Estimates from a network trained on simulations (not simulated directly)

potassium calcium fluorocarbonate (KCa(CO₃)F) in P6̄m2 was studied in ML-HSE06 hybrid DFT, where its estimated band gap equals 6.2 eV.
the β-AlIn₀.₂₅Ga₀.₇₅O₃–β-(In₀.₁₂₅Ga₀.₈₇₅)₂O₃ heterointerface, strained to β-Al₀.₇₅Ga₁.₂₅O₃ (010) was studied in an ML model of a dielectric-dependent hybrid + spin-orbit coupling (remark: this method failed a lab check), where its hole barrier from the first layer into the second equals -0.1 eV.
S15 Sc4 Y2 in P1 was studied in ML-r2SCAN meta-GGA, where its electronic permittivity by r2SCAN equals 7.5.
Interstitial Cd in BeCd7O8 in P3m1 was studied in ML-HSE06 hybrid DFT (remark: further charges may be stable), where its transition level above valence band (+1/0) equals 1.4 eV.
Within ML-r2SCAN with hybrid band edges, amorphous La0.8Nb0.2O1.7 on 4H-SiC (remark: a learned potential made the glass; this method failed a lab check) is found to have an electron barrier of 0.1 eV.
the Ba₀.₅Sr₀.₅TiO₃–KNbO₃ heterointerface, strained to KTaO₃ (001) was studied in an ML model of a dielectric-dependent hybrid + spin-orbit coupling (remark: this method failed a lab check), where its hole barrier from the first layer into the second equals 0.2 eV.
Within ML-r2SCAN+rVV10, YI2Cl in Cmcm is found to have a bulk modulus of 17 GPa.
Within ML-r2SCAN with hybrid band edges, a-SiTiSe₄ on a 3C-SiC substrate (remark: a learned potential made the glass; this method failed a lab check) is found to have an electron barrier of 1.3 eV.
S6 Si1 W2 in Aem2 was studied in ML-r2SCAN+rVV10, where its shear modulus equals 26 GPa.
SrNdAlGeO6 in P-6m2 was studied in ML-PBEsol+U, where its electronic permittivity equals 4.2.
Pt1 Ta8 in I4/mmm was studied in ML-r2SCAN meta-GGA, where its plasma frequency equals 5.0 eV.
LiMgInTe3 in Cm was studied in ML-HSE06 hybrid DFT, where its estimated band gap equals 2.2 eV.
silicon aluminum calcium oxynitride glass (Si₀.₅₁Al₀.₃₇Ca₀.₁₂O₁.₁₉₁N₀.₃₃₆) was studied in ML-r2SCAN+rVV10 (remark: a learned potential made the glass), where its Young's modulus equals 118 GPa.
Within ML-r2SCAN with HSE06's shift, Na₀.₆₇K₀.₂₁B₀.₁₂O₀.₆₂ glass (remark: a learned potential made the glass; this method failed a lab check) is found to have an estimated Tauc gap of 3.2 eV.
tungsten titanium oxynitride glass (W₀.₆₃Ti₀.₃₇O₁.₇₅₃N₀.₅₈₄) was studied in ML-r2SCAN+rVV10 (remark: a learned potential made the glass), where its formation energy equals -2.2 eV/atom.
Within ML-HSE06 + spin-orbit coupling, the SiGe (96.875% Ge)–In₀.₁₈₇₅Al₀.₅₆₂₅Ga₀.₂₅As heterointerface, strained to GaP (001) (remark: this method failed a lab check) is found to have an electron barrier from the first layer into the second of -0.1 eV.
Within ML-r2SCAN+rVV10, Be1 F4 Na1 Rb1 in Cmc2₁ is found to have a hole mass of 12 m_e.
Within ML-r2SCAN meta-GGA, C and Sb on each other's sites in C3 Ge3 Sb2 in P1̄ (charge: 0) is found to have an energy to exchange two nearby atoms of 3.7 eV.
amorphous Sn60W21Hf19 oxide was studied in ML-r2SCAN with HSE06's shift (remark: a learned potential made the glass; this method failed a lab check), where its estimated Tauc gap equals 3.6 eV.
Within ML-r2SCAN meta-GGA, La₂Sn₅ on top of H-terminated diamond(111) is found to have an interface energy of -0.5 J/m².
Ir1 Mn1 P2 Sr1 in I4̄m2 was studied in ML-r2SCAN meta-GGA, where its phonon-limited resistivity at 300 K equals 74 μΩ cm.
Within ML-r2SCAN meta-GGA, a (011̄5)-oriented surface of Ag3 Hf1 Hg1 Y1 in R3̄c is found to have a work function of 3.8 eV.
Ge2 Pd2 Pt6 S1 in C2/m was studied in ML-r2SCAN meta-GGA, where its plasma frequency equals 3.6 eV.
Within ML-r2SCAN, without spin-orbit coupling, over all directions, As1 Mg4 O24 Pt8 Sb1 in C2 is found to have a mean electron mass of 2.3 m_e.
Within ML-r2SCAN meta-GGA, praseodymium diphosphide (PrP₂) in P2₁/c is found to have a bulk modulus of 77 GPa.
The (101) surface of ZrTiGa2 in P4/mmm was studied in ML-r2SCAN meta-GGA, where its work function equals 4.0 eV.
Ca2 Mo1 O4 S4 Se1 in P2₁ was studied in ML-r2SCAN meta-GGA, where its mean electron mass equals 3 m_e.
Within ML-r2SCAN meta-GGA, As1 Ge4 Ni2 Y4 in C2/m is found to have a shear modulus of 60 GPa.
Within ML-r2SCAN meta-GGA, Si₀.₆₁Al₀.₂₃Ti₀.₁₆O₁.₈₉ glass (remark: a learned potential made the glass) is found to have a static dielectric constant of 5.7.
Within ML-r2SCAN+rVV10, Al4 Fe2 K24 O21 in P2₁/m is found to have a shear modulus of 21 GPa.
Within ML-HSE06 hybrid DFT, TaO(VO4) in P21/c is found to have an energy of formation of -2.7 eV/atom.
A Li interstitial (Liᵢ) in Li4 Mo1 O5 in P1̄ was studied in ML-r2SCAN with HSE06 band edges (remark: further charges may be stable), where its transition level above valence band (+1/0) equals 3.4 eV.